Estimates for ideal, clean interfaces

| compound | functional | remark | work of separation [J/m²] |
|---|---|---|---|
| KErS2(10-14) (R-3m)/Rb2Se(110) (Fm-3m) interface | ML-predicted r2SCAN+rVV10 | - | 0.39 |
| Li(110) on Ca-ended CaZrO3(010) (orthorhombic perovskite structure) | ML-predicted r2SCAN+rVV10 | this method failed a lab check: a work of adhesion's change between two substrates | 0.99 |